Values estimated by a neural network for materials that may not exist (not first-principles results).

Compound & Symmetry & Theory & Predicted bandgap [eV] \\
\hline
monoclinic Al24C10N5 & Cc, No. 9 & ML-r2SCAN & 0.00 \\